Li3Hf12NiPd16 [Pccm] / ML-r2SCAN / universal anisotropy index: 0.75
AlRhCl6 [C2] / ML-r2SCAN+rVV10 and r2SCAN / strongest infrared line's intensity: 375 km/mol
ZnS(110) covered by Pt3In / ML-r2SCAN with HSE06 band edges (remark: this method failed a lab check) / hole barrier: 1.66 eV
Co(0001) on Zr-ended SrZrO3(101) (orthorhombic perovskite structure) / ML-r2SCAN+rVV10 (remark: this method failed a lab check) / work of adhesion (at most twice the metal's surface energy): 1.49 J/m²